Predictions of a model fitted to DFT (not simulated directly)

1. α-B6O(01-12)/orthorhombic GeSe(001) heterojunction, coincidence cell 2: ML-r²SCAN+rVV10 with HSE06 band edges valence band offset (film relative to the substrate) -0.92 eV
2. a-Te53As21Se16Ga10: ML-r²SCAN+D3 (remark: a learned potential made the glass) energy of formation (E_form) -0.03 eV/atom
3. a-Se72Ge17As11: ML-r²SCAN+rVV10 (remark: a learned potential made the glass) formation energy relative to the pure elements -0.10 eV/atom
4. LaY8Mn12P6WO48 (space group P-1): ML-r²SCAN+U CBM effective mass 6.4 m0